# Neural-network predictions for real and hypothetical materials (not first-principles results)

Calculations on trigonal AlMnYSi₂ (P3̄m1) with ML-GGA-PBEsol yield a resistivity at 300 K of 50 μΩ cm.